Surrogate-model predictions

Q: What does surrogate HSE06 give for the nearest-neighbour pair of a vacant Hf site and a single N atom replacing O in baddeleyite-type HfO2?
A: The E_B (neutral) is 4.17 eV.

Task: estimate the surrogate HSE06 result for In at a Ga site paired with a N vacancy in hexagonal GaN.
Answer: neutral complex dissociation energy 0.75 eV